Approximate values from a learned model for real and hypothetical materials (not calculations):

- monoclinic AlWO2Cl4 (C2/m, no. 12), at T = 300 K: ML-r2SCAN+U phonon thermal conductivity of the isotopically pure crystal 10.6 W/(m·K)
- cubic Cs2AgYI6 (Fm-3m, no. 225): ML-r2SCAN+rVV10 isotope-pure κph at T = 300 K, averaged over directions (BTE, r2SCAN) 0.34 W/(m·K)
- monoclinic NbVFe2Te2O10 (C2, no. 5), at T = 300 K: ML-r2SCAN+U phonon thermal conductivity of the isotopically pure crystal 2.62 W/(m·K)
- monoclinic Sr3Ca3GeCO10 (P2_1/c, no. 14), at T = 300 K: ML-r2SCAN meta-GGA phonon thermal conductivity of the isotopically pure crystal 1.56 W/(m·K)
- tetragonal CuMg2GaSe4 (I-42m, no. 121): ML-r2SCAN+rVV10 isotope-pure κph at T = 300 K, averaged over directions (BTE, r2SCAN) 6.0 W/(m·K)
- GaAl2Sb3 (Cc): ML-r2SCAN meta-GGA isotope-pure κph at T = 300 K, averaged over directions (BTE, r2SCAN) 38 W/(m·K)
- SrMgSiPSe6 (Pmm2): ML-r2SCAN+rVV10 isotope-pure κph at T = 300 K, averaged over directions (BTE, r2SCAN) 0.85 W/(m·K)
- orthorhombic strontium dialuminate (Pnma, no. 62), at T = 300 K: ML-r2SCAN meta-GGA phonon thermal conductivity of the isotopically pure crystal 2.24 W/(m·K)
- SrI2-type calcium dichloride, at T = 300 K: ML-r2SCAN+rVV10 phonon thermal conductivity of the isotopically pure crystal 1.63 W/(m·K)
- Mg3HgTeO7 (Fm-3m), at 300 K: ML-r2SCAN+rVV10 phonon thermal conductivity of the isotopically pure crystal 5.8 W/(m·K)
- orthorhombic BaSrY2S5 (Pbam, no. 55): ML-r2SCAN+rVV10 isotope-pure κph at T = 300 K, averaged over directions (BTE, r2SCAN) 2.48 W/(m·K)
- triclinic TlVCl4 (P-1, no. 2), at T = 300 K: ML-r2SCAN+U phonon thermal conductivity of the isotopically pure crystal 0.54 W/(m·K)
- Sr2Sc2Te5 (Immm), temperature: 300: ML-r2SCAN meta-GGA isotope-pure κph at T = 300 K, averaged over directions (BTE, r2SCAN) 1.67 W/(m·K)
- tetragonal Ca3Zn(SeO3)4 (I4_1/a, no. 88), at T = 300 K: ML-r2SCAN meta-GGA phonon thermal conductivity of the isotopically pure crystal 1.23 W/(m·K)
- YLuO3 (P63cm), temperature: 300: ML-r2SCAN meta-GGA isotope-pure κph at T = 300 K, averaged over directions (BTE, r2SCAN) 11.1 W/(m·K)
- orthorhombic CsCaVS4 (Pnma, no. 62), at T = 300 K: ML-r2SCAN+rVV10 phonon thermal conductivity of the isotopically pure crystal 0.75 W/(m·K)